Ba₄H₁₀Ru [I4/m, #87]; ML-r2SCAN meta-GGA; spacing of the two lowest conduction bands in the spin channel of the CBM: 0.2 eV
Ca₂O₉V₂ [C2/c, #15]; ML-r2SCAN meta-GGA; spacing of the two lowest conduction bands in the spin channel of the CBM: 0.0 eV
CeCrO₆Sb [P4₂nm, #102]; ML-r2SCAN+U; spacing of the two lowest conduction bands in the spin channel of the CBM: 0.0 eV
Cu₂Gd₂S₂SeTe [P2₁, #4]; ML-r2SCAN meta-GGA; spacing of the two lowest conduction bands in the spin channel of the CBM: 0.1 eV
lanthanum nickel manganese oxide (La₂NiMnO₆) [C2/m, #12]; ML-r2SCAN+U; spacing of the two lowest conduction bands in the spin channel of the CBM: 1.2 eV
CeK₂ScSe₄ [P2/m, #10]; ML-r2SCAN+rVV10; spacing of the two lowest conduction bands in the spin channel of the CBM: 0.1 eV
HgCrClO6 [P312]; ML-r2SCAN meta-GGA; spacing of the two lowest conduction bands in the spin channel of the CBM: 0.7 eV
F₄MnZn [P2₁/c, #14]; ML-r2SCAN+U+rVV10; spacing of the two lowest conduction bands in the spin channel of the CBM: 1.9 eV
CoLi₄O₆Si [C2, #5]; ML-r2SCAN+U; spacing of the two lowest conduction bands in the spin channel of the CBM: 0.3 eV
Ba₂CoO₁₀SbTaW [P2₁/m, #11]; ML-r2SCAN+U; spacing of the two lowest conduction bands in the spin channel of the CBM: 0.1 eV
CrMn₃O₂₄V₆ [R3, #146]; ML-r2SCAN+U; spacing of the two lowest conduction bands in the spin channel of the CBM: 0.1 eV
Bi₂CaMnO₆ [P4mm, #99]; ML-r2SCAN+U; spacing of the two lowest conduction bands in the spin channel of the CBM: 0.7 eV